Rough figures, taken from calculations and perturbed at random.

This section concerns N on O's site in ZrSiO4 (I41/amd) (remark: N_O(+5) can rearrange into a lower defect; N_O(+5) may not be converged; the host may rearrange around N_O(+4); the host may rearrange around N_O(+5)), whose (4+/5+) charge transition level above the VBM in approximate HSE06 is 0.66 eV.
Using approximate PBE0, we find that the (4-/3-) charge transition level above the VBM for a Ti(Hf)-Si(Hf) pair in HfSiO4 (No. 141) (remark: Si_Hf–Ti_Hf(-4) may not be converged) is 7.27 eV.
Estimated (0/+) charge transition level above the VBM for a N(O)-Hf(Al) pair in α-Al2O3 (No. 167) (approximate HSE06): 2.29 eV.
For the (+/2+) charge transition level above the VBM for a N(i)-In(Ga) pair in wurtzite GaN (No. 186), the approximate r2SCAN value is 0.05 eV.
Note on an O(i)-Ge(Si) pair in 4H-SiC (No. 186): (2-/0) charge transition level above the VBM with approximate HSE06 is about 2.82 eV.
The entry for a F(O)-B(Mg) pair in MgO (No. 225) (remark: B_Mg–F_O can rearrange into a lower defect) records the approximate PBE0 (0/+) charge transition level above the VBM as about 5.57 eV.
Here the (3-/-) charge transition level above the VBM for an Y(Al)-Si(Al) pair in α-Al2O3 (remark: Si_Al–Y_Al(-3) may not be converged; some electrons of Si_Al–Y_Al(-3) may be the host's own) is given by approximate r2SCAN as about 7.2 eV.
Q: What is the approximate r2SCAN (+/2+) charge transition level above the VBM for a W(In)-Li(Zn) pair in InGaZnO4 (No. 10, ordered mixed crystal)? A: about 1.75 eV.
Next is Vac(Zn) in wurtzite ZnO, where approximate HSE06 puts the (2-/-) charge transition level above the VBM at 0.73 eV.
For the (+/2+) charge transition level above the VBM of Sn on Hf's site next to interstitial Cu in monoclinic HfO2 (P21/c), approximate PBE0 yields about 2.33 eV.
Note on an Y(Zr)-Ge(Zr) pair in monoclinic ZrO2 (remark: the host may rearrange around Ge_Zr–Y_Zr(+1)): (0/+) charge transition level above the VBM with approximate PBE0 is 1.26 eV.
For the (0/2+) charge transition level above the VBM of Vac(O) in theta-Al2O3, approximate HSE06 yields 3.4 eV.
Within approximate r2SCAN, the (0/+) charge transition level above the VBM for a Ge(C)-Al(C) pair in diamond (C) comes to about 2.27 eV.
The (0/2+) charge transition level above the VBM that approximate HSE06 assigns to a H(i)-H(i) pair in hexagonal GeO2 is about 3.9 eV.
